Calculated results with some random noise added

Calculations on Y on Hf's site next to interstitial H in HfZrO4 (Pc) (an ordered alloy) with approximate HSE06 yield a binding energy when E_F lies at mid-gap of -0.1 eV.
With approximate r2SCAN, we obtain for C_int [-2] in monoclinic HfO2 a migration barrier (within the (1 0 0) plane) of 1.89 eV.